Mg<sub>0.7</sub>Si<sub>0.3</sub>O<sub>1.3</sub> on 4H-SiC by ML-r2SCAN with hybrid band edges (remark: a learned potential made the glass; this method failed a lab check) -> electron barrier 1.1 eV